* amorphous Bi94Y6 oxide: ML-r2SCAN+rVV10 (remark: a learned potential made the glass) density 8.16 g/cm³
* amorphous Ti0.45Ni0.18Cu0.14P0.23: ML-r²SCAN (remark: a learned potential made the glass) density 5.79 g/cm³
* amorphous Ge0.14Sb0.05Te0.65Se0.16: ML-r2SCAN+rVV10 (remark: a learned potential made the glass) density 5.35 g/cm³
* amorphous Al0.74Ca0.11Nb0.09Zr0.06O1.565: ML-r2SCAN+rVV10 (remark: a learned potential made the glass) density 3.50 g/cm³
* amorphous Si0.62B0.35Li0.03O1.78: ML-r2SCAN+rVV10 (remark: a learned potential made the glass) density 2.08 g/cm³
* amorphous Si47Al46B7 oxide: ML-r2SCAN+rVV10 (remark: a learned potential made the glass) density 2.51 g/cm³
* amorphous Al47Si42La11 oxynitride with 8% N: ML-r2SCAN+rVV10 (remark: a learned potential made the glass) density 3.26 g/cm³
* amorphous Fe0.71Sc0.09B0.2: ML-r²SCAN (remark: a learned potential made the glass) density 6.65 g/cm³
* amorphous hafnium aluminum silicon oxynitride (Al/(Hf+Al+Si) = 0.34, Si/(Hf+Al+Si) = 0.2, N/(N+O) = 0.42): ML-r2SCAN+rVV10 (remark: a learned potential made the glass) density 6.66 g/cm³
* amorphous Fe0.76Hf0.07B0.17: ML-r²SCAN (remark: a learned potential made the glass) density 8.28 g/cm³
* amorphous In6S70Te24: ML-r2SCAN+rVV10 (remark: a learned potential made the glass) density 3.50 g/cm³
* amorphous Ge0.29Te0.34S0.37: ML-r2SCAN+rVV10 (remark: a learned potential made the glass) density 4.10 g/cm³